Approximate values from a learned model for known or invented materials (not first-principles results):

ML-r²SCAN predicts that InAu4Lu3 in P4/mmm, no. 123 has a real part of the dielectric function at 633 nm of -10.
ML-r²SCAN predicts that Al2InCo in P4/mmm, no. 123 has a real part of the dielectric function at 633 nm of 1.
ML-r²SCAN gives ZrIn4Mg15 in P4/mmm, no. 123 a real part of the dielectric function at 633 nm of -23.
ML-r²SCAN gives ordered Tb4Si0.5Ge0.5SbAsS in P1, no. 1 a real part of the dielectric function at 633 nm of 6.